Machine-learning estimates, not calculations

{"compound": "Al2O3", "space_group": "R-3c", "system": "As hopping via vacancies, corundum, on O's site, paired with a vacancy of O, charge +3", "method": "ML-predicted r2SCAN", "long-range migration barrier [eV]": 2.62}
{"compound": "polar orthorhombic HfO2", "system": "1NN complex of the I_O substitutional defect with one Al atom in place of a host Hf atom", "method": "ML-HSE06", "remark": "shallow levels aren't counted", "transition level above valence band (+2/0) [eV]": 1.38}
{"compound": "4H-SiC", "space_group": "P63mc", "system": "one Ge atom in place of a host Si atom and substitutional Cu on the Si site on neighbouring sites", "method": "ML-predicted HSE06", "binding energy evaluated at mid-gap [eV]": -0.05}
{"compound": "HfZrO4", "space_group": "Pc", "system": "nearest-neighbour pair of a single Fe interstitial and a single Be atom replacing Hf, an ordered alloy", "method": "ML-estimated HSE06", "binding energy (attraction positive) for Be_Hf(0) + Fe_i(+3) → Be_Hf–Fe_i(+3) [eV]": 2.42}